{"formula": "ZnNd2BaO5", "sg": "P21/c, #14", "xc": "ML-r2SCAN shifted to the HSE06 gap", "νd": 38}
{"formula": "C12H20N2O2S", "sg": "P21, #4", "xc": "ML-r2SCAN+rVV10 shifted to the HSE06 gap", "νd": 41}
{"formula": "GaBeBO4", "sg": "Cmcm, #63", "xc": "ML-r2SCAN+U shifted to the HSE06 gap", "νd": 69}
{"formula": "PbCo6F14", "sg": "R-3", "xc": "ML-r2SCAN+U shifted to the HSE06 gap", "νd": 47}
{"formula": "H12O4HfRuF12", "sg": "C2/c, #15", "xc": "ML-r2SCAN+rVV10 shifted to the HSE06 gap", "νd": 59}
{"formula": "VMg2PO7", "sg": "R3m, #160", "xc": "ML-r2SCAN shifted to the HSE06 gap", "νd": 27}
{"formula": "Ru3VMn3Gd9O24", "sg": "Cmc21, #36", "xc": "ML-r2SCAN+U shifted to the HSE06 gap", "νd": 9}
{"formula": "SrRa2Cl6", "sg": "Immm, #71", "xc": "ML-r2SCAN shifted to the HSE06 gap", "νd": 49}
{"formula": "Ga4SrCs3Br3Cl14", "sg": "P21, #4", "xc": "ML-r2SCAN+rVV10 shifted to the HSE06 gap", "νd": 41}
{"formula": "sodium hexafluoroantimonate(V) (NaSbF6)", "sg": "Ia-3, #206", "xc": "ML-r2SCAN shifted to the HSE06 gap", "νd": 86}
{"formula": "NaCsCl3", "sg": "R3", "xc": "ML-r2SCAN+rVV10 shifted to the HSE06 gap", "νd": 11}
{"formula": "GaBaCa2F9", "sg": "P-1, #2", "xc": "ML-r2SCAN shifted to the HSE06 gap+SOC", "νd": 97}
{"formula": "potassium lutetium double molybdate (KLuMo2O8)", "sg": "Pbcn, #60", "xc": "ML-r2SCAN shifted to the HSE06 gap", "νd": 30}
{"formula": "Gd2Ni(SeO3)4", "sg": "P-1", "xc": "ML-r2SCAN shifted to the HSE06 gap", "νd": 41}
{"formula": "PdCrF6", "sg": "R-3", "xc": "ML-r2SCAN+U shifted to the HSE06 gap", "νd": 5.8}
{"formula": "MoTl3F7", "sg": "Cm, #8", "xc": "ML-r2SCAN+U shifted to the HSE06 gap", "νd": 21}
{"formula": "Mg3Ca3Sb24N44", "sg": "P-1, #2", "xc": "ML-r2SCAN shifted to the HSE06 gap", "νd": 14}
{"formula": "YbEuCl4", "sg": "P2/m, #10", "xc": "ML-r2SCAN+rVV10 shifted to the HSE06 gap", "νd": 15}
{"formula": "C7H8N6O2W", "sg": "P-1, #2", "xc": "ML-r2SCAN+rVV10 shifted to the HSE06 gap", "νd": 16}
{"formula": "BiBa2O2SBr", "sg": "P21/m, #11", "xc": "ML-r2SCAN+rVV10 shifted to the HSE06 gap", "νd": 19}
{"formula": "Cd4Tl3Y4RbCl24", "sg": "P-31c, #163", "xc": "ML-r2SCAN+rVV10 shifted to the HSE06 gap", "νd": 32}
{"formula": "C12H11BrN2O8", "sg": "C2/c, #15", "xc": "ML-r2SCAN+rVV10 shifted to the HSE06 gap", "νd": 25}
{"formula": "Rb2TlBr3", "sg": "P-3m1, #164", "xc": "ML-r2SCAN+rVV10 shifted to the HSE06 gap", "νd": 25}
{"formula": "Ga2LiK11P2S6", "sg": "Cmcm, #63", "xc": "ML-r2SCAN+rVV10 shifted to the HSE06 gap", "νd": 8}
{"formula": "GaYSr2S5", "sg": "Cmc21, #36", "xc": "ML-r2SCAN shifted to the HSE06 gap", "νd": 15}
{"formula": "CrCs3Br6", "sg": "R-3c, #167", "xc": "ML-r2SCAN+U+rVV10 shifted to the HSE06 gap", "νd": 18}
{"formula": "Cu2TlNaF8", "sg": "I422, #97", "xc": "ML-r2SCAN shifted to the HSE06 gap", "νd": 41}
{"formula": "Bi4Ni3Zr3Te3O24", "sg": "P-3, #147", "xc": "ML-r2SCAN shifted to the HSE06 gap+SOC", "νd": 22}
{"formula": "Pt3Mg2O8", "sg": "C2/m, #12", "xc": "ML-r2SCAN shifted to the HSE06 gap", "νd": 17}
{"formula": "Ca2SBr2", "sg": "R-3m", "xc": "ML-r2SCAN+rVV10 shifted to the HSE06 gap", "νd": 28}
{"formula": "SnSF2", "sg": "P21/m, #11", "xc": "ML-r2SCAN+rVV10 shifted to the HSE06 gap", "νd": 14}
{"formula": "ScZnFrF6", "sg": "Imma, #74", "xc": "ML-r2SCAN shifted to the HSE06 gap", "νd": 82}